Q: What does ML-r²SCAN give for triclinic Pu5Ga3 [P-1]?
A: The modulus of elasticity in shear is 29.0 GPa.

Task: estimate the ML-r2SCAN+rVV10 with HSE06 band edges result for cubic GeTe(100) with a rhombohedral InSe(0001) overlayer, lattice match 2.
Answer: barrier height for holes going from the film to the substrate -1.25 eV